Machine-learning estimates, not calculations

crystal & functional & remark & result \\
\hline
cubic LaMg (110)/monoclinic BiVO4 (11-1) stack & ML-estimated r2SCAN+rVV10 & this method failed a lab check: work of separation & ideal work of separation (W_sep) 2.69 J m⁻² \\
Pb (111) deposited on rock salt-type NaF (110) & ML-estimated r2SCAN+rVV10 & this method failed a lab check: a work of adhesion's change between two substrates & separation work 0.33 J m⁻² \\
orthorhombic YF3 (010)/sulvanite-type Cu3VSe4 (110) stack & ML-estimated r2SCAN+rVV10 & - & ideal work of separation (W_sep) 0.43 J m⁻² \\
antiperovskite Ti3AlN (100)/tetragonal Sn (100) stack & ML-estimated r2SCAN+rVV10 & - & ideal work of separation (W_sep) 2.17 J m⁻² \\